Calculated results with some random noise added

Q: What does approximate DFT-HSE06 give for Ge on Si's site next to interstitial F in 4H-SiC in P63mc?
A: The transition level below conduction band (+1/-1) is 2.52 eV.